This document contains no calculations or measurements, only machine-learned estimates of what each named method would give. Some random noise has been added.

For the segregation energy (negative when the best interface site is more stable than a site inside the semiconductor) of amorphous Zr0.7La0.3O1.85 on Si(001) with one O atom in an interstitial position at the interface (remark: an idealized interface; a learned potential made the glass), ML-r2SCAN yields about -0.94 eV.
Entry for the complex formed when one F atom in an interstitial position joins a vacancy whose nearest neighbours include four Te in Si (remark: all defects neutral): ML-HSE06 interstitial-to-cluster binding energy = 1.2 eV.
The entry for As on the In sublattice in the first coordination shell of the V_P defect in zinc-blende InP records the ML-HSE06 pair binding energy (neutral charge states, negative if unbound) as 1.92 eV.
With exchange and correlation described by ML-r2SCAN, the segregation energy (final minus initial energy as the dopant leaves the semiconductor interior for the best interface site) for one Co atom in an interstitial position placed at the BaGe6-on-Si(110) interface (remark: an idealized interface) is about -1.59 eV.
The ML-r2SCAN+rVV10 prediction for the separation energy per unit area (after relaxation, impurity kept on the side that minimizes the energy) of Cr(110) on rock salt-type VC(001) with C at a coverage of 0.75 ML between them (remark: this method has passed no lab check, and failed one on pairs that react) is 1.74 J/m².
With exchange and correlation described by ML-HSE06, the interstitial trapping energy for a single Nb interstitial held at a vacancy whose nearest neighbours include two B in Si (remark: all defects neutral) is 4.25 eV.
Estimated pair binding strength (energy by which the neutral pair lies below its separate neutral constituents) for the Ag_Ga substitutional defect paired with Li occupying one Ga site at nearest-neighbour distance in β-Ga2O3 (ML-HSE06): 1.1 eV.
We report the ML-r2SCAN interfacial segregation energy (energy at the preferred interface site, taking the semiconductor interior as zero) for the Sc_i defect at the Si(001) face beneath a layer of Cr3Si (remark: an idealized interface) as -2.3 eV.
If you need the defect-pair binding energy for the Cu-on-C substitution and Ti on a host lattice site in adjacent positions in the C (Fd-3m) lattice (remark: all defects neutral), ML-HSE06 gives 1.4 eV.
Here the interstitial detachment energy (cost of moving the added interstitial far from the cluster, all species neutral) for a vacancy whose nearest neighbours include one N in Si (Fd-3m) with one Ru atom in an interstitial position attached is given by ML-HSE06 as about 3.8 eV.
System: the Rh2Si (Co2Si type)/Si(111) heterointerface hosting an extra C atom between lattice sites (remark: an idealized interface); functional: ML-r2SCAN; segregation energy per atom (most stable interface position minus a position inside the semiconductor): about -1.8 eV.
The capture energy (drop in energy on adding one neutral interstitial to the neutral cluster) for germanium containing an extra C atom between lattice sites attached to a complex of one vacancy and three Bi on adjoining lattice sites, according to ML-HSE06, is about 1.3 eV.
Within ML-r2SCAN, the interfacial dopant segregation energy for the Lu5Si3/Si(001) interface with the Zn_Si substitutional defect (remark: an idealized interface) comes to about -2.03 eV.
For a system consisting of the V_Se defect and one Co atom in place of a host W atom on neighbouring sites in monolayer WSe2, the ML-HSE06 association energy (energy released on pairing, with all species neutral) is 1.42 eV.
[ML-r2SCAN] The bulk-to-interface transfer energy (dopant energy at the best interface site minus that in the semiconductor) for PdSn3 (relaxed from COD 1536193) on Si(110) with substitutional Sn on the Si site at the interface (remark: an idealized interface) is -0.8 eV.
ML-r2SCAN puts the relaxed work of separation (impurity left on the energetically preferred surface) for β-YF3-type YF3(010) covered first with 12.7 atoms of H per square nanometre and then with TiAl(101) (remark: not checked against measurements) at 0.2 J/m².
With exchange and correlation described by ML-HSE06, the complex binding energy (sum of the two neutral formation energies minus that of the neutral pair) for one Ba atom in place of a host Ga atom as a nearest neighbour of a vacant Ga site in zinc-blende GaAs is 1.19 eV.
Using ML-HSE06, we find that the binding energy (energy released when two neutral defects form a neutral pair) for the Ni-on-Te substitution directly beside the Zr adatom in monolayer MoTe2 is 1.84 eV.
